Within ML-hybrid DFT (HSE06), Li<sub>5</sub>U<sub>2</sub>O<sub>4</sub>At<sub>9</sub> (space group P2<sub>1</sub>/c, no. 14) is found to have an estimated electronic band gap of 1.6 eV.